Rough figures, taken from calculations and perturbed at random.

Approximate DFT-HSE06 puts the binding energy (positive if they attract) (between neutral defects) for the V_O–V_O center in anatase TiO2 (I41/amd, #141) at 0.04 eV.
The value we adopt for the approximate r²SCAN+rVV10 with HSE06 band edges conduction offset (film less substrate) of P-4m2 Si3Ge(112) [diamond structure (110)] on R-3m KLaO2(10-14) is -1.5 eV.
Using approximate DFT-HSE06, we find that the binding energy (positive if they attract) (between neutral defects) for the Sc_Hf–Zr_Hf center in ferroelectric orthorhombic HfO2 is about 0.23 eV.
Here the migration barrier (in all three dimensions) for Br migration by the interstitial mechanism in TiO2 (P42/mnm, rutile, charge -1) (remark: In r2SCAN another form that isn't compact lies up to 0.2 eV below the one that the barrier counts from; The lowest form's or the saddle's largest moves, in the smaller cell and then in HSE06, add up to over 0.8 Å, so HSE06's value is less sure) is given by approximate DFT-r2SCAN as about 1.1 eV.
We consider MoSTe on WS2, for which the approximate r²SCAN+rVV10 with HSE06 band edges electron barrier from the lower sheet into the upper is about 0.24 eV.
Approximate DFT-r2SCAN puts the energy relative to the main interface site (in place of Si, in the second atomic layer of Si) for a substitutional As impurity (Ge or Si site) at the Si0.5Ge0.5-on-Si(001) interface (1.69 × 10¹⁴ atoms per square centimeter) (remark: the alloy is an ordered stand-in) at about 0.00 eV.
Method: approximate DFT-r2SCAN; property: segregation energy per defect; structure: a Σ13(320) Cu grain boundary with S at interstitial site 1 and S substituted at the loose site; value: -0.72 eV.
For reference, the approximate PBE0 binding energy (positive if they attract) (C_B(0) + Si_B(0) → C_B–Si_B(0)) for the C_B–Si_B center in hexagonal BN is 0.53 eV.
Turning to Mg on Ti's site next to Y on Ti's site in anatase TiO2 (I41/amd) (remark: the host may rearrange around Mg_Ti–Y_Ti(0)), the approximate DFT-HSE06 binding energy (positive if they attract) (between neutral defects) amounts to 0.52 eV.
The entry for Ga substituting for Ge in the amorphous Ti0.50(Si,Ge)0.50 contact film on Si0.5Ge0.5 (site 11 with 4 Ti, 2 Ge and 1 Si neighbors, wide sample 4) records the approximate HSE06+SOC shift of the electron barrier as about 0.20 eV.
Note that the approximate DFT-r2SCAN energy relative to the main interface site (as an interstitial, in the interior of Si) for N in place of Ge or Si at the interface of Ge on Si(111) (1.95×10¹⁴ per cm²) (remark: another sort of site lies lower) is -0.21 eV.
The table lists the approximate r²SCAN (VASP, relaxed) shift of the electron barrier for Ga for Si in the film (site 14, with 6 Ti and 2 Si as neighbours) at a contact of amorphous Ti0.33Si0.67 on Si, sample 4 as 0.08 eV.
As for aluminum-vacancy-assisted migration of aluminum-site germanium in wurtzite AlN (P63mc, #186, charge state -2), the top of the highest hop in which the guest moves with approximate DFT-r2SCAN comes out at 2.3 eV.
